Output of a DFT surrogate for materials that may not exist (not simulated directly):

Within ML-r2SCAN+rVV10, Fm-3m PtIn2(110) on P63mc ZnO(11-20) (remark: this method failed a lab check) is found to have an ideal work of separation of 1.09 J/m2.
LaNbO<sub>4</sub>(110) grown on rhombohedral Al<sub>2</sub>O<sub>3</sub>(0001) was studied in ML-r2SCAN+rVV10 (remark: this method failed a lab check), where its ideal work of separation equals 2.01 J/m2.
I4/mmm Ba4As2O(101) on Pmc21 InGaN2(010) [wurtzite (10-10)] was studied in ML-r2SCAN+rVV10 (remark: this method failed a lab check), where its ideal work of separation equals 1.42 J/m2.
BaTe(100) grown on Ca<sub>3</sub>BiN(100) was studied in ML-r2SCAN+rVV10 (remark: this method failed a lab check), where its ideal work of separation equals 0.70 J/m2.